Values estimated by a neural network for known or invented materials (not first-principles results).

RhNi6Co5 (No. 65), Rh_Ni–Ni_Rh double antisite, charge: 0
functional: ML-r2SCAN
defect formation energy E_form of a closely spaced antisite pair: -0.1 eV

FeLa4As2S10 (No. 57), La_As–As_La double antisite, charge: 0
functional: ML-r2SCAN
defect formation energy E_form of a closely spaced antisite pair: 1.8 eV

MoSc2O6 (No. 15), Sc_Mo–Mo_Sc double antisite, charge: 0
functional: ML-r2SCAN
defect formation energy E_form of a closely spaced antisite pair: 1.9 eV

Cu3Si3B2 (No. 166), Si_B–B_Si double antisite, charge: 0
functional: ML-r2SCAN
defect formation energy E_form of a closely spaced antisite pair: 1.5 eV

Ge2SiS4 (No. 14), Ge_Si–Si_Ge double antisite, charge: 0
functional: ML-r2SCAN+rVV10
defect formation energy E_form of a closely spaced antisite pair: 1.6 eV

Sn8TiLa7O25 (No. 4), La_Sn–Sn_La double antisite, charge: 0
functional: ML-r2SCAN+U
defect formation energy E_form of a closely spaced antisite pair: 1.0 eV

RuIr8S8 (No. 225), Ir_Ru–Ru_Ir double antisite, charge: 0
functional: ML-r2SCAN
defect formation energy E_form of a closely spaced antisite pair: 0.3 eV

PtZn2Y2Ba3O10 (No. 12), Zn_Pt–Pt_Zn double antisite, charge: 0
functional: ML-r2SCAN
defect formation energy E_form of a closely spaced antisite pair: 1.1 eV

Cu2CsSbCl6 (No. 148), Sb_Cu–Cu_Sb double antisite, charge: 0
functional: ML-r2SCAN+rVV10
defect formation energy E_form of a closely spaced antisite pair: 1.6 eV

InCu2La2 (No. 15), In_Cu–Cu_In double antisite, charge: 0
functional: ML-r2SCAN
defect formation energy E_form of a closely spaced antisite pair: 0.7 eV

Rh2Nb (No. 194), Rh_Nb–Nb_Rh double antisite, charge: 0
functional: ML-r2SCAN
defect formation energy E_form of a closely spaced antisite pair: 1.2 eV

TaCo3C4 (No. 65), Ta_Co–Co_Ta double antisite, charge: 0
functional: ML-r2SCAN
defect formation energy E_form of a closely spaced antisite pair: 1.5 eV

GaInMg4O7 (No. 194), Ga_Mg–Mg_Ga double antisite, charge: 0
functional: ML-r2SCAN
defect formation energy E_form of a closely spaced antisite pair: 0.1 eV

Al8Au3Y3 (No. 12), Al_Au–Au_Al double antisite, charge: 0
functional: ML-r2SCAN
defect formation energy E_form of a closely spaced antisite pair: 0.3 eV

HfAs (No. 51), As_Hf–Hf_As double antisite, charge: 0
functional: ML-r2SCAN
defect formation energy E_form of a closely spaced antisite pair: 5.8 eV

La3SeS2F3 (P63mc), F and Se on each other's sites, charge: 0
functional: ML-r2SCAN
defect formation energy E_form of a closely spaced antisite pair: 2.3 eV

CdCoZn14O16 (No. 123), Zn_Cd–Cd_Zn double antisite, charge: 0
functional: ML-r2SCAN+U
defect formation energy E_form of a closely spaced antisite pair: -0.5 eV

Sc2MgO4 (No. 62), Sc_Mg–Mg_Sc double antisite, charge: 0
functional: ML-r2SCAN
defect formation energy E_form of a closely spaced antisite pair: 0.8 eV

CaMnBeP2 (P21/m), Be and P on each other's sites, charge: 0
functional: ML-r2SCAN
defect formation energy E_form of a closely spaced antisite pair: 3.5 eV

NiPdAs (P-62m), Ni and Pd on each other's sites, charge: 0
functional: ML-r2SCAN
defect formation energy E_form of a closely spaced antisite pair: 0.4 eV

Mo3Ac2O12 (No. 32), Ac_Mo–Mo_Ac double antisite, charge: 0
functional: ML-r2SCAN
defect formation energy E_form of a closely spaced antisite pair: 5.3 eV

Pd7Se2 (No. 14), Pd_Se–Se_Pd double antisite, charge: 0
functional: ML-r2SCAN
defect formation energy E_form of a closely spaced antisite pair: 1.5 eV

Ga2AuCu6 (No. 71), Au_Ga–Ga_Au double antisite, charge: 0
functional: ML-r2SCAN
defect formation energy E_form of a closely spaced antisite pair: 0.0 eV

Sn7Pd5 (No. 107), Pd_Sn–Sn_Pd double antisite, charge: 0
functional: ML-r2SCAN
defect formation energy E_form of a closely spaced antisite pair: 1.4 eV

V6Si5 (No. 72), single V ↔ Si site swap, charge: 0
functional: ML-r2SCAN
defect formation energy E_form of a closely spaced antisite pair: 2.7 eV

HfLi2K2Se4 (No. 12), Hf_Li–Li_Hf double antisite, charge: 0
functional: ML-r2SCAN+rVV10
defect formation energy E_form of a closely spaced antisite pair: 1.9 eV

Nb2Ca4O9 (No. 165), Ca_Nb–Nb_Ca double antisite, charge: 0
functional: ML-r2SCAN
defect formation energy E_form of a closely spaced antisite pair: 2.3 eV

Nb5Te2 (No. 139), Te_Nb–Nb_Te double antisite, charge: 0
functional: ML-r2SCAN
defect formation energy E_form of a closely spaced antisite pair: 2.4 eV

MgNd2Cu2O6 (I4/mmm), Mg and Nd on each other's sites, charge: 0
functional: ML-r2SCAN
defect formation energy E_form of a closely spaced antisite pair: 2.2 eV

Pt7Pd10Y7 (No. 12), Y_Pd–Pd_Y double antisite, charge: 0
functional: ML-r2SCAN
defect formation energy E_form of a closely spaced antisite pair: 1.8 eV

Be2Mg3SiO7 (No. 2), Mg_O–O_Mg double antisite, charge: 0
functional: ML-r2SCAN
defect formation energy E_form of a closely spaced antisite pair: 10.3 eV

La2Mg (No. 63), La_Mg–Mg_La double antisite, charge: 0
functional: ML-r2SCAN+rVV10
defect formation energy E_form of a closely spaced antisite pair: 0.8 eV